Estimates from a network trained on simulations for possibly hypothetical materials (not first-principles results)

With ML-r2SCAN+rVV10, we obtain for Ti9SnS16 (P-3m1) a Drude plasma frequency of 2.04 eV. With ML-r2SCAN+rVV10, we obtain for the SiO2(100) (P4_32_12)/Cr5B3(112) interface (remark: this method failed a lab check) a work of separation (WoS) of 3.57 J/m². With ML-DFT-r2SCAN, we obtain for Yb3InO6 (P1) a mh of 6.0 m0. With an ML model of a dielectric-dependent hybrid with spin–orbit coupling, we obtain for the BaGe0.75Zr0.25O3/LaSc0.5Al0.5O3 heterojunction, coherently strained to (001)-oriented SrTiO3 (remark: this method failed a lab check) a VBO (BaZr0.25Ge0.75O3 − LaAl0.5Sc0.5O3) of -0.09 eV. Calculations on glassy Si0.47Ti0.38Y0.15O1.448N0.318 with ML-DFT-r2SCAN (remark: a learned potential made the glass) yield a formation energy per atom of -2.73 eV atom⁻¹. With ML-r2SCAN+rVV10, we obtain for Au(001) on AlF3(10−10) (rhombohedral trifluoride structure) (remark: this method failed a lab check) an interfacial cleavage energy of 0.21 J/m². With ML-r2SCAN+rVV10, we obtain for the Nb2AlC(10-10)/ZrCoBi(110) interface (remark: this method failed a lab check) a work of separation (WoS) of 2.16 J/m². With ML-DFT-r2SCAN, we obtain for the (112) facet of AuSn (I4/mmm, tetragonal) a surface energy γ of 0.51 J/m².